Surrogate-model predictions

{"compound": "HfO2", "space_group": "Pca21", "system": "Ta on Hf's site next to W on Hf's site", "method": "surrogate HSE06 hybrid DFT", "binding energy for (Ta_Hf–W_Hf)^{-7} from Ta_Hf^{-3} + W_Hf^{-4} (isolated defects minus complex) [eV]": -0.73}